Machine-learning estimates, not calculations

At the ML-estimated r2SCAN+rVV10 level, Pm-3m Ba3SnO(100) on I4/mmm NbPd3(001) shows a work of separation of 2.35 J/m².